These calculated values have been blurred a little, so none is exact

Zn_Al-Cl_O in corundum (aluminium oxide) was studied in approximate HSE06, where its association energy for neutral pair from neutral constituents (isolated defects minus complex) equals 8.41 eV.
V_Si-v_Si in diamond cubic elemental silicon in Fd-3m, #227 was studied in approximate HSE06, where its association energy for EF at the VBM (isolated defects minus complex) equals 2.23 eV.
Within approximate HSE06, La_Zr-C_O in hafnium zirconate in Pc, #7 (an ordered alloy) (remark: the host may rearrange around C_O–La_Zr(+5); C_O–La_Zr(+5) may not be converged; the host may rearrange around C_O(+6); C_O(+6) may not be converged) is found to have an association energy for C_O[+6] + La_Zr[-1] → (C_O-La_Zr)[+5] (isolated defects minus complex) of 1.82 eV.
Within approximate HSE06, O_i-Zr_Hf in hafnium dioxide in Pca21, #29 is found to have an association energy for Zr_Hf[0] + O_i[-2] → (Zr_Hf-O_i)[-2] (isolated defects minus complex) of 0.52 eV.